Surrogate-model predictions

formula; functional; remark; result
BaNbO3(100) on a Ba4Sb2O(001) substrate; ML-predicted r2SCAN+rVV10; this method failed a lab check: work of separation; ideal work of separation (W_sep) 0.95 J m⁻²
Pm-3m TmMg(110) on Pm-3m TmTl(110); ML-predicted r2SCAN+rVV10; -; ideal work of separation (W_sep) 2.3 J m⁻²
interface between Re(0001) and Al-terminated aluminium diboride-type AlB2(0001); ML-predicted r2SCAN+rVV10; this method has passed no lab check, and failed one on pairs that react; separation work 4.14 J m⁻²
LaPt2(110) on a Mo3Si(110) substrate; ML-predicted r2SCAN+rVV10; -; ideal work of separation (W_sep) 3.9 J m⁻²